A fitted model's guesses for known or invented materials (not calculations)

When AgCa₂Ga in P2₁/m is calculated with ML-DFT (r2SCAN), the C12 is 30 GPa. We ran ML-DFT (r2SCAN) on F₁₃Sb₄Tl in P-3m1 and found that its C12 is 21 GPa. We ran ML-DFT (r2SCAN) on F₄Ir in Fdd2 and found that its C12 is 32 GPa. When FrO₈V₃ in P2₁/m is calculated with ML-DFT (r2SCAN), the C12 is 32 GPa. We ran ML-DFT (r2SCAN) on PdZnZr in P-62m and found that its C12 is 107 GPa. When AlGaNd₃O₉Y in P3m1 is calculated with ML-r²SCAN+U, the C12 is 120 GPa. When DyGe₂Pd₂ in I4/mmm is calculated with ML-DFT (r2SCAN), the C12 is 75 GPa. When MnSb₂Y in P4/nmm is calculated with ML-DFT (r2SCAN), the C12 is 46 GPa.